Surrogate-model predictions

beta-gallia (C2/m, No. 12), V_O–Mo_Ga pair by ML-predicted HSE → binding energy (Fermi level in the middle of the gap, > 0 is attractive) -0.64 eV
rutile GeO2 (P42/mnm), Mo on Ge's site next to a vacancy of O by ML-HSE → binding energy ((Mo_Ge–V_O)⁺¹ from Mo_Ge⁺¹ + V_O⁰, > 0 is attractive) 1.24 eV
m-hafnium dioxide, Se_O–In_Hf pair by estimated HSE → binding energy (neutral defects, > 0 is attractive) 1.79 eV
diamond cubic Si (Fd-3m), K on Si's site next to N on Si's site by ML-HSE → binding energy (Fermi level at the conduction band minimum, > 0 is attractive) 2.4 eV
magnesia (MgO), Cᵢ–Te_O pair by ML-estimated HSE → binding energy (Fermi level at the valence band maximum, > 0 is attractive) -2.39 eV
4H-silicon carbide, Ge_C–Be_Si pair by ML-estimated HSE → binding energy ((Be_Si–Ge_C)⁻² from Be_Si⁻² + Ge_C⁰, > 0 is attractive) 0.55 eV
zinc(II) oxide (ZnO), Mnᵢ–Cᵢ pair by ML-HSE → binding energy ((Cᵢ–Mnᵢ)⁺³ from Cᵢ⁺¹ + Mnᵢ⁺², > 0 is attractive) -0.02 eV
2H-tungsten diselenide (P6₃/mmc, No. 194), Mnᵢ–Hᵢ pair by surrogate HSE → binding energy ((Hᵢ–Mnᵢ)⁺² from Hᵢ⁺¹ + Mnᵢ⁺¹, > 0 is attractive) 0.18 eV
cubic diamond (carbon), Cuᵢ–Al_C pair by ML-HSE → binding energy ((Al_C–Cuᵢ)⁻¹ from Al_C⁻¹ + Cuᵢ⁰, > 0 is attractive) 0.4 eV
h-BN (P63/mmc), N on B's site next to Sc on B's site by ML-predicted HSE → binding energy (Fermi level at the conduction band minimum, > 0 is attractive) 2.02 eV
ordered Hf₀.₅Zr₀.₅O₂ (Pc, No. 7), S_O–N_O pair, alloy in an ordered configuration by ML-estimated HSE → binding energy ((N_O–S_O)⁺³ from N_O⁺¹ + S_O⁺², > 0 is attractive) 1.97 eV
calcium fluoride (CaF₂) (Fm3̄m, No. 225), Sc_Ca–Cd_Ca pair by estimated HSE → binding energy ((Cd_Ca–Sc_Ca)⁺² from Cd_Ca⁺¹ + Sc_Ca⁺¹, > 0 is attractive) -0.13 eV
germanium (Ge), Zn_Ge–C_Ge pair by surrogate HSE → binding energy ((C_Ge–Zn_Ge)⁻² from C_Ge⁰ + Zn_Ge⁻², > 0 is attractive) 0.4 eV
aluminum nitride (AlN), In_Al–Ge_Al pair by surrogate HSE → binding energy ((Ge_Al–In_Al)⁻¹ from Ge_Al⁻¹ + In_Al⁰, > 0 is attractive) 0.17 eV
2H-tungsten disulphide, Oᵢ–Hᵢ pair by surrogate HSE → binding energy ((Hᵢ–Oᵢ)⁺¹ from Hᵢ⁺¹ + Oᵢ⁰, > 0 is attractive) 0.61 eV
zinc-blende GaAs (F-43m), interstitial Cr next to interstitial F by ML-estimated HSE → binding energy ((Crᵢ–Fᵢ)⁰ from Crᵢ⁺¹ + Fᵢ⁻¹, > 0 is attractive) 0.65 eV
low quartz (silicon dioxide), Beᵢ–C_Si pair by ML-predicted HSE → binding energy (neutral defects, > 0 is attractive) 2.16 eV
molybdenite (molybdenum(IV) sulfide) (P6₃/mmc, No. 194), K_Mo–Cl_S pair by ML-predicted HSE → binding energy (Fermi level at the valence band maximum, > 0 is attractive) 1.03 eV
gallium(III) phosphide (GaP), Hᵢ–Sc_Ga pair by ML-estimated HSE → binding energy ((Sc_Ga–Hᵢ)⁻¹ from Sc_Ga⁰ + Hᵢ⁻¹, > 0 is attractive) 0.4 eV
antiferrodistortive strontium titanium oxide, In_Ti–Ag_Ti pair by estimated HSE → binding energy ((Ag_Ti–In_Ti)⁰ from Ag_Ti⁺¹ + In_Ti⁻¹, > 0 is attractive) 0.11 eV
m-zirconium oxide, Ca_Zr–Ba_Zr pair by estimated HSE → binding energy ((Ba_Zr–Ca_Zr)⁺¹ from Ba_Zr⁺¹ + Ca_Zr⁰, > 0 is attractive) 1.45 eV
alpha-Al2O3 (R-3c), C on O's site next to Fe on Al's site by estimated HSE → binding energy (neutral defects, > 0 is attractive) 1.19 eV
cubic yttrium(III) oxide, Sn_Y–Cu_Y pair by ML-estimated HSE → binding energy ((Cu_Y–Sn_Y)⁰ from Cu_Y⁻¹ + Sn_Y⁺¹, > 0 is attractive) 0.68 eV
bixbyite indium sesquioxide (Ia3̄, No. 206), Si_In–Ca_In pair by ML-predicted HSE → binding energy ((Ca_In–Si_In)⁰ from Ca_In⁻¹ + Si_In⁺¹, > 0 is attractive) 0.67 eV
zinc telluride (ZnTe), Zr_Zn–Si_Te pair by ML-HSE → binding energy (neutral defects, > 0 is attractive) 2.97 eV
CuAu-I ordered InGaAs2 (P-4m2), Mn on Ga's site next to a vacancy of As, an ordered alloy by ML-HSE → binding energy (Fermi level in the middle of the gap, > 0 is attractive) 0.72 eV
rhombohedral lanthanum aluminum oxide, Beᵢ–Ag_La pair by ML-estimated HSE → binding energy ((Ag_La–Beᵢ)⁺² from Ag_La⁰ + Beᵢ⁺², > 0 is attractive) 0.92 eV
indium(III) phosphide (InP), Niᵢ–Ba_In pair by surrogate HSE → binding energy (neutral defects, > 0 is attractive) 0.73 eV
Si2N2O (Cmc21), Ba on Si's site next to F on O's site by ML-predicted HSE → binding energy (neutral defects, > 0 is attractive) 5.18 eV
gallium(III) nitride (GaN), Mnᵢ–Sc_Ga pair by ML-predicted HSE → binding energy ((Sc_Ga–Mnᵢ)⁺¹ from Sc_Ga⁰ + Mnᵢ⁺¹, > 0 is attractive) 0.33 eV
gallium antimonide (GaSb), Y_Ga–P_Ga pair by ML-predicted HSE → binding energy ((P_Ga–Y_Ga)⁰ from P_Ga⁰ + Y_Ga⁰, > 0 is attractive) 0.28 eV
β-Si3N4 (P63/m), interstitial H next to interstitial K by surrogate HSE → binding energy (Fermi level in the middle of the gap, > 0 is attractive) 0.37 eV